Machine-learning estimates, not calculations

Q: What does estimated r2SCAN+rVV10 give for δ-Ni2Si (001)/fcc gold (111)?
A: The work of separation per unit area is 2.82 J/m².

Task: estimate the estimated r2SCAN+rVV10 result for L12 ScRh3 (111)/cubic magnesium stannide (111) (remark: this method failed a lab check: work of separation).
Answer: work of separation per unit area 2.19 J/m²

Q: What does estimated r2SCAN+rVV10 give for R-3m Bi4Se3(0001) on P63/mmc Ti(10-10)?
A: The work of separation per unit area is 3.28 J/m².

Task: estimate the estimated r2SCAN+rVV10 result for cubic titanium nitride (100)/rhombohedral CaSnF6 (11-20) (remark: this method failed a lab check: work of separation).
Answer: work of separation per unit area 0.92 J/m²

Q: What does estimated r2SCAN+rVV10 give for Pnma Ir2Si(100) on P42/mmc PtS(101) (remark: this method failed a lab check: work of separation)?
A: The work of separation per unit area is 2.42 J/m².

Q: What does estimated r2SCAN+rVV10 give for P6/mmm NbB2(0001) on Pbam Bi2Al4O9(100) (remark: this method failed a lab check: work of separation)?
A: The work of separation per unit area is 0.63 J/m².

Q: What does estimated r2SCAN+rVV10 give for MoSi2-type TaNi2 (110)/trigonal platinum diselenide (0001)?
A: The work of separation per unit area is 1.77 J/m².

Task: estimate the estimated r2SCAN+rVV10 result for cubic hafnium nitride (100)/cubic manganese(II) oxide (100) (remark: this method failed a lab check: work of separation).
Answer: work of separation per unit area 3 J/m²

Task: estimate the estimated r2SCAN+rVV10 result for F-43m TmNiSb(100) on P212121 As2O5(100).
Answer: work of separation per unit area 3.11 J/m²

Task: estimate the estimated r2SCAN+rVV10 result for P6/mmm YbSi2(10-11) on Pm-3m HoHg(110).
Answer: work of separation per unit area 1.96 J/m²

Task: estimate the estimated r2SCAN+rVV10 result for cubic silver chloride (100)/orthorhombic Ba3P4 (110).
Answer: work of separation per unit area 1.27 J/m²

Q: What does estimated r2SCAN+rVV10 give for R3m NiS(02-21) on P4/mmm TaRu(101)?
A: The work of separation per unit area is 3.28 J/m².

Q: What does estimated r2SCAN+rVV10 give for P4/mmm BaNb7O9(001) on Cmcm FeAl6(100)?
A: The work of separation per unit area is 1.73 J/m².

Task: estimate the estimated r2SCAN+rVV10 result for tetragonal pentamolybdenum trisilicide (100)/monoclinic scandium tantalate (010) (remark: this method failed a lab check: work of separation).
Answer: work of separation per unit area 1.33 J/m²

Task: estimate the estimated r2SCAN+rVV10 result for hexagonal strontium (10-10)/cubic Ta3Al2C (100).
Answer: work of separation per unit area 2.11 J/m²

Q: What does estimated r2SCAN+rVV10 give for tetragonal dititanium nitride (111)/orthorhombic potassium aurate (011) (remark: this method failed a lab check: work of separation)?
A: The work of separation per unit area is 5.18 J/m².

Task: estimate the estimated r2SCAN+rVV10 result for Fd-3m Ti2C(100) on Pnma GeS(100) (remark: this method failed a lab check: work of separation).
Answer: work of separation per unit area 2.16 J/m²

Q: What does estimated r2SCAN+rVV10 give for the cerium (001)/β-YF3-type yttrium fluoride (010) interface (remark: this method failed a lab check: a work of adhesion's change between two substrates)?
A: The interface separation energy is 0.76 J/m².

Task: estimate the estimated r2SCAN+rVV10 result for rhombohedral RbErS2 (0001)/tetragonal platinum(II) sulfide (100).
Answer: work of separation per unit area 0.69 J/m²

Q: What does estimated r2SCAN+rVV10 give for rhombohedral copper indium oxide (11-20)/orthorhombic strontium zirconate (010)?
A: The work of separation per unit area is 1.36 J/m².

Q: What does estimated r2SCAN+rVV10 give for fcc copper (100)/orthorhombic strontium zirconate (001) (remark: this method failed a lab check: work of separation)?
A: The work of separation per unit area is 1.18 J/m².

Task: estimate the estimated r2SCAN+rVV10 result for tetragonal MnIr (110)/trigonal silicon ditelluride (0001).
Answer: work of separation per unit area 2.2 J/m²

Task: estimate the estimated r2SCAN+rVV10 result for tetragonal Nb5Te4 (110)/rhombohedral diyttrium carbide (0001).
Answer: work of separation per unit area 1.71 J/m²

Q: What does estimated r2SCAN+rVV10 give for cubic scandium trialuminide (100)/hexagonal manganese telluride (10-10) (remark: this method failed a lab check: work of separation)?
A: The work of separation per unit area is 0.9 J/m².

Task: estimate the estimated r2SCAN+rVV10 result for hexagonal Ru7B3 (0001)/tetragonal dimolybdenum boride (101).
Answer: work of separation per unit area 5.35 J/m²

Task: estimate the estimated r2SCAN+rVV10 result for orthorhombic lanthanum chromite (100)/cubic aluminum arsenide (110).
Answer: work of separation per unit area 2.1 J/m²

Q: What does estimated r2SCAN+rVV10 give for the calcium (001)/rutile-type osmium dioxide (101) interface (remark: this method has passed no lab check, and failed one on pairs that react)?
A: The interface separation energy is 2.95 J/m².

Q: What does estimated r2SCAN+rVV10 give for Fdd2 Y3Ge5(010) on Pm-3m VTc(110)?
A: The work of separation per unit area is 3.26 J/m².

Task: estimate the estimated r2SCAN+rVV10 result for L12 VRh3 (111)/cubic strontium titanate (100) (remark: this method failed a lab check: work of separation).
Answer: work of separation per unit area 1.91 J/m²

Task: estimate the estimated r2SCAN+rVV10 result for Fm-3m ZrB12(100) on Fm-3m NdSe(100).
Answer: work of separation per unit area 2.12 J/m²

Q: What does estimated r2SCAN+rVV10 give for CsCl-type LiTl (110)/tetragonal Mo5Ge3 (101)?
A: The work of separation per unit area is 1.84 J/m².

Task: estimate the estimated r2SCAN+rVV10 result for NaTl-type LiGa (100)/cubic TiRu (100).
Answer: work of separation per unit area 4.14 J/m²